Estimates, from a fitted model

For each compound: ML-estimated total thermal conductivity [W/(cm K)]; ML-estimated enthalpy of formation [eV/atom]; ML-estimated Debye temperature [kelvins]; ML-estimated shear modulus G [GPa]; ML-estimated volume per atom [Å³]
Cu0.1Ag0.9Br: 0.00414 -0.51 142 9 24.7
VNa3Se4: 0.0084 -1.0 173 7.3 25.2
SnMnO4: 0.148 -1.9 595 110 10.54
V4Sb3 (#63): 0.0374 -0.25 265 44 18.13
CdSnSb2: 0.0341 -0.05 197 18 33.9
Rb6Si3Sb2O12: 0.0099 -2.4 259 19 17.84
CuGaH2S: 0.0284 -0.29 279 19 14.18
RbYMo2O8: 0.0261 -2.5 288 22 15.80